Estimates from a network trained on simulations for possibly hypothetical materials.

We ran an ML model of a dielectric-dependent hybrid+SOC on La0.5Y0.5Al0.5Sc0.5O3/LaAl0.75In0.25O3 on Sr0.5Pb0.5ZrO3(001) (remark: this method failed a lab check) and found that its CBO (second layer relative to the first layer) is -0.3 eV. When RbGa2Cu2GeSeCl16 (space group P-1) is calculated with ML-r2SCAN+rVV10, the effective hole mass is 14 m_0. When Ni1 O5 Sn2 (space group Pm) is calculated with ML-r2SCAN+U+rVV10, the bulk modulus is 159 GPa. We ran ML-r2SCAN with HSE06 band edges on a Li_Cd center in Cd1 Na1 Sb1 (space group Pbca) (under the most favorable growth conditions for the defect) (remark: further charges may be stable) and found that its ΔHf (EF = E_VBM + Eg/2) is 0.0 eV.